All results below come from a machine-learned surrogate that estimates what the named method would give; none is a calculation or measurement. Some random noise has been added.

ML-r2SCAN puts the segregation energy per dopant atom for Na at an interstitial site at the interface of Ta5Sb4 (relaxed from COD 2008329) on Ge(111) (remark: an idealized interface) at about -1.7 eV.
Next is the first-neighbour pair formed by the Au interstitial and the Re_Ge substitutional defect in SiGe, ordered as zinc blende (the real alloy is random), where ML-HSE06 puts the pair binding energy (energy of the isolated neutral defects minus that of the neutral pair) at 1.1 eV.
The ML-HSE06 value of the neutral binding energy (referenced to the two isolated neutral defects, positive if pairing is favoured) for the nearest-neighbour configuration of a single Nb atom replacing Ga and Ag at an interstitial site in β-Ga2O3 is -0.6 eV.
The entry for one Se atom in place of a host Si atom in the interfacial region of Sc3RuC4 (relaxed from COD 4302610)/Si(110) (remark: an idealized interface) records the ML-r2SCAN dopant segregation energy as -3.0 eV.
The ML-r2SCAN+rVV10 result for the work of separation after relaxation of a layer of Pt(111) on a substrate of WO3(001) (monoclinic tungsten trioxide structure) with 0.27 ML of F sandwiched between them (remark: this method failed a lab check: a work of adhesion's change between two substrates) is 1.0 J/m2.
The ML-HSE06 data give the neutral complex binding energy for the 1NN complex of Ag at a site normally held by Si with an extra Mo atom between lattice sites in zircon, ZrSiO4 as 7.7 eV.
In the ML-r2SCAN description of an extra Co atom between lattice sites placed at the amorphous Zr0.9Al0.1O1.95-on-Si(001) interface (remark: an idealized interface; a learned potential made the glass), the bulk-to-interface segregation energy is about 0.1 eV.
Question: For a substitutional Se atom at the plane of contact between YNi (relaxed from COD 2106095) and Ge(110) (remark: an idealized interface), what is the segregation energy (dopant energy at the best interface site minus that inside the semiconductor) in ML-r2SCAN? Answer: -3.3 eV.
Within the ML-r2SCAN approximation, the work of adhesion (energy per area to part the interface into relaxed surfaces, leaving the impurity where the energy is lower) for the Ag(111)/N-ended ε-Fe2N-type Ta2N(11-21) stack with 8.8e14 H atoms per square centimetre between the layers (remark: not checked against measurements) takes the value about 0.72 J/m2.
